# ML estimates

## cubic Ge₅Os₃Sc₂(100) in I-43m
an ML model of the study of adsorption in HSE06 (starting from r2SCAN+rVV10's structures) results
E_ads(S) from HSE06: -2.19 eV